Formula; Functional; Result
P4/nmm PbBrF(001) on P63/mmc WS2(0001); ML-r2SCAN+rVV10 with HSE06 band edges; valence band step from WS2 to PbBrF -2.26 eV
tetragonal MgF2(110)/monoclinic ZrS3(001) stack; ML-r2SCAN+rVV10 with HSE06 band edges; valence band step from ZrS3 to MgF2 -4.82 eV